Formula, Space group, Method, Remark, Result
Sr6Ag5Co, #71, ML-DFT-r2SCAN, -, plasma energy 3.23 eV
La3GdO6, Ia-3, ML-r²SCANh, -, electronic part of the relative permittivity (εel) 3.80
TaB, #63, "ML-r²SCAN, from the Fermi surface", -, mean free-carrier plasma frequency ωpl 5.15 eV
amorphous Ga26Sb26Te42Se6, -, ML-r²SCAN+rVV10, a learned potential made the glass, elastic modulus 28.9 GPa